Estimated by a model fitted to DFT

## Fm-3m Co2FeAl(110) on Pnnm Pd2B(101)
ML-r²SCAN+rVV10 results
work of separation: 3.62 J/m²